ML-DFT-r2SCAN gives a neutral N vacancy defect in Cd$_{2}$Si$_{3}$N$_{5}$ (space group P6$_{3}$/mmc, hexagonal) (nitrogen chemical potential at its upper limit) a formation energy of 2.30 eV.
ML-HSE06 with spin–orbit coupling predicts that the Ga$_{0.9375}$Al$_{0.0625}$As/In$_{0.125}$Ga$_{0.875}$As$_{0.875}$P$_{0.125}$ heterojunction, coherently strained to (110)-oriented GaAs (remark: this method failed a lab check) has a hole barrier from the first layer into the second of -0.03 eV.
ML-r2SCAN+U predicts that Ca$_{2}$MnTiO$_{6}$ (space group P2$_{1}$/c, monoclinic) has a shear modulus of 117 GPa.
ML-r2SCAN+rVV10 predicts that the (021) surface of LaTh3C4 (space group Cm) has a work function of 2.63 eV.
ML-DFT-r2SCAN gives Ba$_{2}$Ag$_{3}$Nb$_{5}$ (space group Ibam, orthorhombic) a formation energy of 0.15 eV per atom.
ML-DFT-r2SCAN predicts that SrP$_{2}$S$_{6}$(2$\bar{1}$$\bar{1}$2) surface (space group P$\bar{3}$1m, trigonal) has a surface energy of 0.16 J/m².
ML-r2SCAN+U predicts that Ce$_{2}$NCl$_{3}$ (space group Ibam, orthorhombic) has an estimated band gap of 1.84 eV.
ML-r2SCAN+rVV10 predicts that Ag$_{2}$BeSnSe$_{4}$ (space group I$\bar{4}$2m, tetragonal) has a mean electron effective mass of 0.118 electron masses.
ML-r2SCAN with HSE06 band edges predicts that Si on Al's site in LiAlS2 (space group R-3m) (in the growth that favours it most) (remark: further charges may be stable) has a formation energy with Fermi level in mid gap of 0.67 eV.
ML-DFT-r2SCAN gives RbAl(CO$_{3}$)(OH)$_{2}$ (space group P$\bar{1}$, triclinic) (remark: without LO-TO splitting) a highest zone-center phonon frequency of 3609 cm⁻¹.
ML-DFT-r2SCAN predicts that Ba2PdIr4Ge3 (space group P-4m2) has a formation energy of -0.49 eV per atom.
ML-r2SCAN+rVV10 predicts that non-crystalline lanthanum lithium silicon oxide (La$_{0.54}$Li$_{0.24}$Si$_{0.22}$O$_{1.37}$) (remark: a learned potential made the glass) has a formation energy of -3.37 eV/atom.
ML-DFT-HSE06 predicts that Sr$_{3}$Fe$_{3}$Ni$_{2}$Sb$_{6}$IrO$_{9}$ (space group P$\bar{3}$1c, trigonal) has an estimated band gap of 0.05 eV.
ML-DFT-r2SCAN predicts that largely disordered BePt on amorphous ZrO2 with 2 O/nm² between them (remark: a learned potential made the glass; this method failed a lab check) has an effective work function of 4.27 eV.
ML-DFT-r2SCAN predicts that Sr$_{2}$Au$_{3}$InAl$_{4}$ (space group R$\bar{3}$m, rhombohedral) has a bulk modulus of 73 GPa.
ML-r2SCAN+rVV10 predicts that amorphous Si62P38 oxynitride with 32% N (remark: a learned potential made the glass) has a Young's modulus of 104 GPa.
ML-r2SCAN with HSE06 band edges predicts that the Pt$_{2}$Sn$_{3}$/InGaAs$_{2}$(001) interface (remark: this method failed a lab check) has an electron barrier of 0.04 eV.
ML-DFT-r2SCAN gives Sc$_{2}$SbTe (space group P$\bar{6}$m2, hexagonal) a plasma frequency of 3.16 eV.
ML-r2SCAN with HSE06 band edges predicts that a S vacancy defect in LaPuS$_{3}$ (space group Pnma, orthorhombic) (defect formation energy minimized over growth conditions) (remark: further charges may be stable) has a formation energy with Fermi level in mid gap of 0.41 eV.
ML-DFT-HSE06 gives Pb$_{4}$EuO(BO$_{3}$)$_{3}$ (space group P$\bar{1}$, triclinic) an electronic permittivity of 4.04.
ML-DFT-r2SCAN gives the (001) surface of Zr2Mo3Si4 (space group P21/c) a surface energy of 2.28 J/m².
ML-r2SCAN+rVV10 predicts that Fr$_{2}$OsBr$_{6}$ (space group I4/mmm, tetragonal) has a mean electron effective mass of 8.8 electron masses.
ML-r2SCAN+rVV10 predicts that BL BiSe$_{2}$ (remark: this method failed a lab check) has a work of separation of 0.338 J/m².
ML-DFT-r2SCAN predicts that Hf$_{9}$Mn$_{8}$AlSi$_{6}$Ge$_{4}$(001) surface (space group Cm, monoclinic) has a surface energy of 1.93 J/m².
ML-DFT-r2SCAN predicts that KNaLiSF (space group Cmc21) has an electronic permittivity by r2SCAN of 2.87.
ML-DFT-r2SCAN gives MnSb (space group P212121) a formation energy of -0.10 eV per atom.
ML-DFT-HSE06 gives Cl replacing O in PtO$_{2}$N$_{2}$ (space group R$\bar{3}$m, rhombohedral) (remark: further charges may be stable) a transition level above valence band (0/-1) of 2.78 eV.
ML-DFT-HSE06 predicts that interstitial F in C20H19F (space group P-1) (remark: further charges may be stable) has a transition level above valence band (+1/0) of 0.57 eV.
ML-DFT-HSE06 predicts that the (010) surface of RbPbLaF6 (space group Imm2) (from the bulk band edges) has an ionization potential of 7.68 eV.
ML-r2SCAN+rVV10 gives non-crystalline Ge-Si-Se-Sn (28 at.% Si, 23 at.% Se and 6 at.% Sn, balance Ge) (remark: a learned potential made the glass) a formation energy of 0.01 eV/atom.
ML-r2SCAN with HSE06 band edges predicts that the SrGe/H-terminated diamond(111) interface (remark: this method failed a lab check) has an electron barrier of 3.08 eV.
ML-r2SCAN and r2SCAN+rVV10 gives CsPrCdTe$_{3}$ (space group Cmcm, orthorhombic) an electronic permittivity of 6.19.